Within ML-r2SCAN meta-GGA, melilite-type Na2LiBe2F7 (100) (from the bulk band edges) is found to have an IP of 9.11 eV.

Within ML-HSE06 hybrid DFT, the (001) facet of rhodium oxide (Rh2O3) (Pbcn, No. 60) (from the bulk band edges) is found to have an IP of 7.17 eV.

The (001) surface of RbSnBi (C2221) (from the bulk band edges) was studied in ML-HSE06 hybrid DFT, where its IP equals 3.45 eV.

Rb3Mg2Sc3HgS9 (01-12) (R3m, No. 160) (from the bulk band edges) was studied in ML-HSE06 hybrid DFT, where its IP equals 5.22 eV.

Within ML-r2SCAN meta-GGA, K2Na4Be3H24N12 (001) (Pmna, No. 53) (from the bulk band edges) is found to have an IP of 4.27 eV.

Within ML-r2SCAN meta-GGA, the (011) surface of BaScCuI3 (Cmcm) (from the bulk band edges) is found to have an IP of 3.86 eV.

The (101) facet of iron vanadium oxide (FeVO4) (P-1, No. 2) (from the bulk band edges) was studied in ML-r2SCAN meta-GGA, where its IP equals 7.68 eV.

Within ML-HSE06 hybrid DFT, the (201) surface of Na2MnIr2S6 (C2/m) (from the bulk band edges) is found to have an IP of 5.33 eV.

The (130) facet of barium indium yttrium selenide (Ba2InYSe5) (Cmc21, No. 36) (from the bulk band edges) was studied in ML-HSE06 hybrid DFT, where its IP equals 5.40 eV.

Within ML-r2SCAN meta-GGA, the (021) surface of Ho3AlO6 (Cmc21) (from the bulk band edges) (remark: 4f levels left out) is found to have an IP of 5.80 eV.

The (100) facet of rubidium cadmium titanium sulfide (Rb2Cd2TiS4) (P42/mcm, No. 132) (from the bulk band edges) was studied in ML-r2SCAN meta-GGA, where its IP equals 3.42 eV.

MgZnSiO4 (110) (I212121, No. 24) (from the bulk band edges) was studied in ML-r2SCAN meta-GGA, where its IP equals 7.48 eV.

Within ML-r2SCAN+U, the (10-10) facet of cobalt zirconium oxide (Co3ZrO5) (P63mc, No. 186) (from the bulk band edges) is found to have an IP of 5.25 eV.

The (010) surface of La2Ti2HfO9 (C2/m) (from the bulk band edges) was studied in ML-r2SCAN meta-GGA, where its IP equals 6.37 eV.

The (0001) surface of SrGe7P12 (R3) (from the bulk band edges) was studied in ML-r2SCAN meta-GGA, where its IP equals 4.56 eV.

Within ML-r2SCAN+rVV10, the (010) facet of silver aluminum iodide (AgAlI4) (Pnma, No. 62) (from the bulk band edges) is found to have an IP of 6.46 eV.